Values estimated by a neural network:

When Cu3PdSbSe5 in P1, no. 1 is calculated with ML-hybrid DFT (HSE06), the predicted band gap is 0.0 eV. When NdAsSe in Amm2, no. 38 is calculated with ML-hybrid DFT (HSE06) (remark: 4f levels left out), the predicted band gap is 0.0 eV. We ran ML-hybrid DFT (HSE06) on Li3SbSe4 in Pmn21, no. 31 and found that its predicted band gap is 2.5 eV. When CaCu2SiTeSe3 in Cm, no. 8 is calculated with ML-hybrid DFT (HSE06), the predicted band gap is 2.1 eV. We ran ML-hybrid DFT (HSE06) on Ga14RhSiN16 in Cm, no. 8 and found that its predicted band gap is 1.7 eV. We ran ML-hybrid DFT (HSE06) on Ba2SrSbN in P4/mmm, no. 123 and found that its predicted band gap is 0.3 eV. When PbGdNpO6 in P-31c, no. 163 is calculated with ML-hybrid DFT (HSE06), the predicted band gap is 2.5 eV. We ran ML-HSE06+D3 on Mg2Si8O8N12H20BrI3 in P1, no. 1 and found that its predicted band gap is 4.8 eV. We ran ML-GW (G0W0 from r²SCAN) on In7Bi7As2S17 in I212121, no. 24 and found that its predicted band gap is 1.0 eV. We ran ML-hybrid DFT (HSE06) on Tl3Er7In6O24 in R-3, no. 148 (remark: 4f levels left out) and found that its predicted band gap is 2.8 eV. We ran ML-hybrid DFT (HSE06) on Ga3Ag6Pd8Rh18Au6 in Cm, no. 8 and found that its predicted band gap is 0.0 eV. When MnRhO4 in Cmmm, no. 65 is calculated with ML-hybrid DFT (HSE06), the predicted band gap is 0.0 eV. When Zn3CrAs4 in Pmn21, no. 31 is calculated with ML-hybrid DFT (HSE06), the predicted band gap is 0.0 eV. When Ba2SnAsP in P21/m, no. 11 is calculated with ML-hybrid DFT (HSE06), the predicted band gap is 0.1 eV. We ran ML-hybrid DFT (HSE06) on LaRhAs in P1 and found that its predicted band gap is 0.0 eV. When Al6CrSe3S4 in Pmn21, no. 31 is calculated with ML-DD-r²SCANH with spin-orbit coupling, the predicted band gap is 2.3 eV.